Surrogate-model predictions

Crystal & Functional & Remark & W_sep [J/m²] \\
\hline
Pb(001) on MoB2(01−12) (rhombohedral MoB2 structure) & ML-r2SCAN+rVV10 & this method has passed no lab check, and failed one on pairs that react & 1.9 \\
rhombohedral BiAlO₃ (112̄0)/trigonal Ge₂As₂Te₅ (0001) junction & ML-r2SCAN+rVV10 & - & 0.33 \\
barium (110) bonded to B-terminated niobium diboride (0001) & ML-r2SCAN+rVV10 & this method has passed no lab check, and failed one on pairs that react & 2.76 \\
orthorhombic Pd₇Se₄ (010)/face-centered cubic aluminum (100) junction & ML-r2SCAN+rVV10 & - & 3.07 \\